{"compound": "stack with W oxide between amorphous SiO2 and amorphous HfO2", "method": "ML-r2SCAN", "remark": "a learned potential made the glass; this method failed a lab check; the HfO2 is largely crystalline", "threshold voltage shift [V]": -0.222}
{"compound": "orthorhombic Ti3Sn12TeO32", "space_group": "#69", "system": "(111) surface plane", "method": "ML-r2SCAN", "ionization potential (IP) [eV]": 6.43}